Neural-network predictions for possibly hypothetical materials (not calculations)

When rhombohedral Zn6Sc5N9 [R-3m] is calculated with ML-r2SCAN, the crystal density is 5.47 g cm⁻³.
When rhombohedral PdCl2 [R-3m] is calculated with ML-r²SCAN+rVV10, the effective mass of holes in the a–b plane is 3.05 m_e.
We ran ML-r²SCAN+rVV10 and r²SCAN on monoclinic Tl12VAs3S16 [P2] and found that its αh is 2.59.
We ran ML-r²SCAN+rVV10 on cubic CdO(100) with a cubic GaP(110) overlayer and found that its interface dipole Δ is 1.39 eV.